Estimates for ideal, clean interfaces

{"formula": "YPO4 (100) grown on LiRhO2 (0001)", "xc": "ML-predicted r2SCAN+rVV10", "work of separation [J/m²]": 0.62}
{"formula": "ZrNi3 (10-11) grown on Ni (100)", "xc": "ML-predicted r2SCAN+rVV10", "work of separation [J/m²]": 4.3}
{"formula": "NiB (010) grown on HfSiO4 (110)", "xc": "ML-predicted r2SCAN+rVV10", "remark": "this method failed a lab check: work of separation", "work of separation [J/m²]": 0.81}
{"formula": "Ba2BiSbO6 (0001) grown on NaO (0001)", "xc": "ML-predicted r2SCAN+rVV10", "work of separation [J/m²]": 1.25}
{"formula": "Sn2S3 (101) grown on Ca2PI (0001)", "xc": "ML-predicted r2SCAN+rVV10", "work of separation [J/m²]": 0.18}
{"formula": "Zr5Te4 (110) grown on TbMg (100)", "xc": "ML-predicted r2SCAN+rVV10", "work of separation [J/m²]": 1.81}
{"formula": "Na(110) on IrO2(100) (rutile structure)", "xc": "ML-predicted r2SCAN+rVV10", "remark": "this method has passed no lab check, and failed one on pairs that react", "work of separation [J/m²]": 2.31}
{"formula": "Pnma ZrGe(001) on Fm-3m Co2FeAl(110)", "xc": "ML-predicted r2SCAN+rVV10", "work of separation [J/m²]": 2.88}
{"formula": "Nb (100) grown on Th2N2Te (103)", "xc": "ML-predicted r2SCAN+rVV10", "remark": "this method failed a lab check: work of separation", "work of separation [J/m²]": 2.12}
{"formula": "Cu2GeTe3 (010) grown on BaNbO3 (100)", "xc": "ML-predicted r2SCAN+rVV10", "work of separation [J/m²]": 0.96}
{"formula": "R-3m LiPb(11-20) on Fm-3m TaC(100)", "xc": "ML-predicted r2SCAN+rVV10", "work of separation [J/m²]": 1.18}
{"formula": "tetragonal ZrO2 (101) grown on c-BN (110)", "xc": "ML-predicted r2SCAN+rVV10", "work of separation [J/m²]": 1.44}
{"formula": "Fm-3m Ag(100) on Pmmn Cu3Al(001)", "xc": "ML-predicted r2SCAN+rVV10", "work of separation [J/m²]": 2.2}
{"formula": "Tc (10-11) grown on ZnSiN2 (010)", "xc": "ML-predicted r2SCAN+rVV10", "remark": "this method failed a lab check: work of separation", "work of separation [J/m²]": 3.04}
{"formula": "RhSi (111) grown on TaP (001)", "xc": "ML-predicted r2SCAN+rVV10", "work of separation [J/m²]": 4.9}
{"formula": "Sr (111)/TiC (110) (rock salt structure) interface", "xc": "ML-predicted r2SCAN+rVV10", "remark": "this method has passed no lab check, and failed one on pairs that react", "work of separation [J/m²]": 2.41}